Within ML-DFT (r2SCAN), amorphous Fe0.45B0.35Sc0.13Zr0.07 alloy (remark: a learned potential made the glass) is found to have an energy of formation of -0.15 eV atom⁻¹.
The (11-26) face of rhombohedral Cu3VTe3Se (R3m) was studied in ML-DFT (r2SCAN), where its ionization potential equals 4.63 eV.
Within ML-rev-vdW-DF2, tetragonal SrMgSc2Te4Br2 (P4_32_12) is found to have a ΔEf of -1.39 eV atom⁻¹.
hexagonal V3Zn3Fe7Ni6 (P6_3/mmc) was studied in ML-DFT (r2SCAN), where its bare plasma frequency ωpl equals 2.42 eV.
Within ML-r2SCAN+rVV10, triclinic C6H10Ni4Cl4N8S2 (P-1) is found to have a CBM effective mass of 17.8 m0.
The (11-23) surface of Sr3SbO6 (R-3) was studied in ML-DFT (r2SCAN), where its surface energy equals 0.65 J/m^2.
Within ML-PBE0, orthorhombic BaMg(TeO3)2 (Pnma) is found to have an electronic dielectric constant of 3.22.
amorphous As74Al21Mg5 oxynitride with 24% N was studied in ML-DFT (r2SCAN) (remark: a learned potential made the glass), where its ΔEf equals -1.76 eV atom⁻¹.